Predictions of a model fitted to DFT for materials that may not exist:

ML-DFT-r2SCAN predicts that Ni₃Ga₂Al (space group Cmmm, No. 65) has a shear wave velocity of 2.75 km/s.

ML-r2SCAN with HSE06 band edges predicts that F on O's site in Mg3ZnO4 (space group P4/mmm) (in the growth that favours it most) (remark: further charges may be stable) has a formation energy at the VBM for charge state +1 of -1.80 eV.

ML-DFT-HSE06 predicts that the (110) surface of Ba2ThPuO6 (space group I4/m) (from the bulk band edges) has an electron affinity of 1.04 eV.

ML-DFT-r2SCAN gives Ni₂CuIr (space group Pmmn, No. 59) a predicted band-gap energy (incl. SOC) of 0.00 eV.

ML-r2SCAN+rVV10 predicts that ZnMnIn₄Se₈ (space group P4̄, No. 81) has a crystal binding energy relative to isolated atoms of 3.42 eV/atom.

ML-DFT-r2SCAN gives MnAl₄Ag₄ (space group I4/mmm, No. 139) a normalized volume derivative of the magnetic moment, (V/M)(dM/dV) of 0.69.

ML-DFT-r2SCAN gives Sr₂CaZn₆ (space group P6/mmm, No. 191) a density of states at the Fermi level of 0.64 per eV per atom.

ML-DFT-r2SCAN gives a Ni₂TiSn(131) slab (space group C2/m, No. 12) a directionally averaged tensile surface stress of 2.73 N/m.

ML-DFT-r2SCAN predicts that ZnAl2C2 (space group P-3m1) (at 300 K) has a phonon thermal diffusivity of 4.3 mm²/s.

ML-DFT-r2SCAN gives HoWB₄ (space group Pbam, No. 55) a c_V(298 K) of 0.254 J/g·K.

ML-DFT-r2SCAN gives ordered CaZnSi₁.₅Ge₁.₅Ir₂ (space group P6̄m2, No. 187) a smallest principal Drude plasma energy ħω_p of 2.19 eV.

ML-DFT-r2SCAN predicts that a Gd₂MgO₄(100) slab (space group C2/m, No. 12) has a predicted E_g,surf of 3.76 eV.

ML-r2SCAN+U predicts that Ba₆FeCr(BO₃)₆ (space group R3̄, No. 148) (for T = 300 K) has an anharmonic phonon line width in % of frequency (heat-capacity-weighted average) of 2.08.

ML-r2SCAN+rVV10 predicts that CrV₂S₂Se₄ (space group Pc, No. 7) has a largest local spin moment inside an integration sphere of 2.21 Bohr magnetons.

ML-DFT-r2SCAN predicts that Rb3Na6LaMg2Ir (space group Pmm2) has a square root of the mean-square Fermi velocity of 3.80 ×10⁵ m/s.

ML-r2SCAN+rVV10 predicts that Imma Zn2SnO4(001) [spinel (100)] on I4/mmm BaO2(001) has a minimum atom–atom distance between film and substrate of 2.05 angstrom.